# Output of a DFT surrogate for possibly hypothetical materials (not first-principles results)

Compound & Space group & Case & Theory & Remark & Transition level above valence band (+1/0) [eV] \\
\hline
LaCuS$_2$ & P2$_1$/c, #14 & $\mathrm{Mg_{La}}$ defect & ML-DD-RSH-CAM & further charges may be stable & 0.2 \\
β-KBiSe$_2$ & - & $\mathrm{Bi_{K}}$ defect & ML-HSE & further charges may be stable & 1.7 \\
ZrSn$_7$O$_{16}$ & Immm, #71 & $\mathrm{Vac_{Zr}}$ defect & ML-HSE & further charges may be stable & 1.2 \\
Ag2Al2Te3Se & C2 & Cr on Al's site & ML-r2SCAN+rVV10 with HSE06 band edges & further charges may be stable & 0.3 \\